Ba$_{6}$SeS$_{5}$ [C2/m], T/K = 300 / ML-r2SCAN+rVV10 / heat-capacity-weighted anharmonic phonon linewidth as a percentage of frequency: 2.04
Mg$_{4}$RuH$_{6}$ [R-3c], T/K = 300 / ML-r²SCAN / heat-capacity-weighted anharmonic phonon linewidth as a percentage of frequency: 3.80
Cs$_{8}$Hg$_{3}$Te$_{7}$S$_{8}$ [P-1], T/K = 300 / ML-r2SCAN+rVV10 / heat-capacity-weighted anharmonic phonon linewidth as a percentage of frequency: 5.84
Gd2MnZnAs2O2 [P-4m2], at 300 K / ML-r²SCAN / heat-capacity-weighted anharmonic phonon linewidth as a percentage of frequency: 1.45
AgZn$_{2}$InS$_{4}$ [I-42m], T/K = 300 / ML-r²SCAN / heat-capacity-weighted anharmonic phonon linewidth as a percentage of frequency: 1.87
ordered Hg$_{0.25}$Mg$_{0.75}$S [R3m], T/K = 300 / ML-r²SCAN / heat-capacity-weighted anharmonic phonon linewidth as a percentage of frequency: 2.17
CsYCdSe$_{3}$ [Cmcm], T/K = 300 / ML-r2SCAN+rVV10 / heat-capacity-weighted anharmonic phonon linewidth as a percentage of frequency: 1.97
RbNiIO$_{6}$ [C2/c], T/K = 300 / ML-r²SCAN / heat-capacity-weighted anharmonic phonon linewidth as a percentage of frequency: 1.06
Ac$_{3}$AuGeSe$_{7}$ [P6$_{3}$], T/K = 300 / ML-r2SCAN+rVV10 / heat-capacity-weighted anharmonic phonon linewidth as a percentage of frequency: 1.66
Mg$_{3}$MnBe$_{3}$Se$_{7}$ [P2/m], T/K = 300 / ML-r²SCAN / heat-capacity-weighted anharmonic phonon linewidth as a percentage of frequency: 1.92
ZnGaAsS [Pmm2], T/K = 300 / ML-r²SCAN / heat-capacity-weighted anharmonic phonon linewidth as a percentage of frequency: 0.99
La$_{8}$Y$_{2}$As$_{5}$N$_{5}$ [I4/m], T/K = 300 / ML-r²SCAN / heat-capacity-weighted anharmonic phonon linewidth as a percentage of frequency: 2.30
BaUAs2O8 [P42/mbc], at 300 K / ML-r2SCAN+rVV10 / heat-capacity-weighted anharmonic phonon linewidth as a percentage of frequency: 2.70
double perovskite Sr$_{2}$LaBiO$_{6}$, T/K = 300 / ML-r²SCAN / heat-capacity-weighted anharmonic phonon linewidth as a percentage of frequency: 4.26
La3CoGeSe7 [P63], at 300 K / ML-r2SCAN+rVV10 / heat-capacity-weighted anharmonic phonon linewidth as a percentage of frequency: 2.32
YBiV$_{2}$O$_{8}$ [I-4m2], T/K = 300 / ML-r²SCAN / heat-capacity-weighted anharmonic phonon linewidth as a percentage of frequency: 3.28